Please note that all values here are machine-learned estimates of the indicated method's results, not actual calculations or measurements. Some random noise has been added.

For the binding energy (energy released when two neutral defects form a neutral pair) of the 1NN complex of the Ag-on-Si substitution with Fe at an interstitial site in silicon, ML-HSE06 yields about 1.7 eV.
In this work, the neutral-pair binding energy (positive when the pair is more stable than its separate neutral parts) for SiGe, ordered as zinc blende (the real alloy is random) with a single F interstitial sitting right next to a single Na atom replacing Ge at the ML-HSE06 level is 2.3 eV.
The pairwise binding energy that ML-HSE06 assigns to one F atom in an interstitial position as a nearest neighbour of Ba substituting for Ge in SiGe (remark: all defects neutral) is 1.9 eV.
[ML-HSE06] The binding energy (energy released when two neutral defects form a neutral pair) for the nearest-neighbour pair of Sc at a site normally held by Si and the C-on-Si substitution in SiGe (F-43m) is 0.3 eV.
In the ML-HSE06 description of Sc at a site normally held by Si paired with an extra C atom between lattice sites at nearest-neighbour distance in SiGe, the binding energy (separated minus paired, all defects neutral) is 0.9 eV.
For the binding energy (neutral pair relative to its separate neutral parts, positive if bound) for interstitial Zr adjacent to Fe substituting for Si in SiGe (F-43m), the ML-HSE06 value is about 2.2 eV.
